{"formula": "InAs–Al₀.₁₈₇₅Ga₀.₈₁₂₅As₀.₅₆₂₅Sb₀.₄₃₇₅ heterointerface, pseudomorphic on GaSb(001)", "xc": "ML-HSE06 + SOC", "remark": "this method failed a lab check", "CBO (Al₀.₁₈₇₅Ga₀.₈₁₂₅As₀.₅₆₂₅Sb₀.₄₃₇₅ − InAs) [eV]": 0.6}